| formula | symmetry | theory | remark | highest Γ-point phonon frequency [cm^-1] |
|---|---|---|---|---|
| MnAl₂Co₄Ni | No. 147 | ML-r2SCAN meta-GGA | without LO-TO splitting | 351 |